Estimates, from a fitted model

# ML-estimated electrical resistivity [μΩ-cm]; ML-estimated bulk modulus [gigapascals]
La₀.₁Gd₀.₉: 158, 36
ErGeSe: 78, 79
N₂NbPb: 127, 140
Al₃Eu₂Ir: 129, 79
Se₃SrV: 466, 51
MoO₂Pt: 11.2, 240
Gd₃Ni₂₃Si₁₁: 89, 170
Zr₀.₉₅Hf₀.₀₅C (Fm3̄m, cubic): 47.0, 220
CuOPY: 117, 120
MgCu13: 3.36, 130
C₄HfNbTiZr: 49.6, 240
Ce₅Ni₄: 169, 47
YTiCo3B: 35.7, 180
Er₄InO₂Sn₄: 88, 74
Gd₀.₉₄Ho₀.₀₆ (P6₃/mmc, hexagonal): 154, 38
GaGeNa: 344, 36
Al₂Ge₂Sn: 25.8, 64
Ge₁₃Ir₄Sr₃: 171, 100
Al₃Ca: 16.5, 59
InLuPd₂: 25.0, 120
AsCoEuO: 218, 72
BiTi₃: 166, 100
Au₃B₂₀Ca₄: 53, 160
Pd₇V: 30.1, 190